# Learned estimates of DFT results for materials that may not exist

With ML-r2SCAN, we obtain for SrAu2Ga6 (space group P4/mmm) a reflectance (550 nm) of 76.7 %. With ML-r2SCAN, we obtain for Y3CoS (space group Pnma) a reflectance (550 nm) of 45.3 %. With ML-r2SCAN, we obtain for La4Rh2Sn5 (space group P2/m) a reflectance (550 nm) of 50.9 %. Calculations on Sc2GaSn (space group P21/m) with ML-r2SCAN yield a reflectance (550 nm) of 45.1 %. Calculations on NiTc2O6 (space group P-31m) with ML-r2SCAN+U yield a reflectance (550 nm) of 24.7 %. Calculations on Ti2AuGa2 (space group Cmmm) with ML-r2SCAN yield a reflectance (550 nm) of 50.8 %. With ML-r2SCAN, we obtain for Sc2Sn (space group I4/mmm) a reflectance (550 nm) of 48.5 %. Calculations on Ga3MnAu4 (space group I4/mmm) with ML-r2SCAN yield a reflectance (550 nm) of 72.6 %. Calculations on Co3Si3Ge (space group Cccm) with ML-r2SCAN yield a reflectance (550 nm) of 41.7 %. With ML-r2SCAN, we obtain for VCoRhGa (space group Amm2) a reflectance (550 nm) of 58.9 %. With ML-r2SCAN, we obtain for VCrCoPt (space group Pmmm) a reflectance (550 nm) of 62.5 %. Calculations on ScCuGe2 (space group P-3m1) with ML-r2SCAN yield a reflectance (550 nm) of 56.7 %. With ML-r2SCAN, we obtain for Mn4Au7Ge6 (space group Im-3m) a reflectance (550 nm) of 62.1 %. With ML-r2SCAN, we obtain for ZrNb2Ge6 (space group C222) a reflectance (550 nm) of 56.8 %. With ML-r2SCAN, we obtain for Nb3Mo2B12 (space group R-3m) a reflectance (550 nm) of 57.4 %. With ML-r2SCAN, we obtain for Mg3AgAl3 (space group C2/m) a reflectance (550 nm) of 76.0 %. With ML-r2SCAN, we obtain for Cu24Al7Bi (space group Imm2) a reflectance (550 nm) of 62.9 %. With ML-r2SCAN, we obtain for TiWN3 (space group Imm2) a reflectance (550 nm) of 35.9 %. With ML-r2SCAN, we obtain for La2CoPt3Sn2 (space group P3m1) a reflectance (550 nm) of 43.6 %. With ML-r2SCAN, we obtain for V3Sn5 (space group Cmmm) a reflectance (550 nm) of 53.6 %. With ML-r2SCAN, we obtain for Au3Ga (space group Cmcm) a reflectance (550 nm) of 71.2 %. With ML-r2SCAN, we obtain for SrZrRh2 (space group P4/mmm) a reflectance (550 nm) of 44.1 %. With ML-r2SCAN, we obtain for YHf5Nb6 (space group Cmmm) a reflectance (550 nm) of 47.0 %. Calculations on Sr2PtMg2 (space group Cmcm) with ML-r2SCAN yield a reflectance (550 nm) of 58.2 %. Calculations on ScMg3Si2 (space group P4/mmm) with ML-r2SCAN yield a reflectance (550 nm) of 51.7 %. Calculations on MgZn5Si3Pd4W9 (space group R-3m) with ML-r2SCAN yield a reflectance (550 nm) of 55.3 %. With ML-r2SCAN, we obtain for U2Ni9B10 (space group P4/mmm) a reflectance (550 nm) of 52.4 %. With ML-r2SCAN, we obtain for TiTaC (space group Pmn2_1) a reflectance (550 nm) of 47.0 %. Calculations on Ag2Au3Ge (space group P21/m) with ML-r2SCAN yield a reflectance (550 nm) of 68.3 %. With ML-r2SCAN, we obtain for Mg6Ta2Ti3Nb3Au3 (space group F-43m) a reflectance (550 nm) of 60.0 %. Calculations on Co16Si15As (space group P1) with ML-r2SCAN yield a reflectance (550 nm) of 45.7 %. Calculations on Cr3Si2NiIr10 (space group P3) with ML-r2SCAN yield a reflectance (550 nm) of 60.7 %.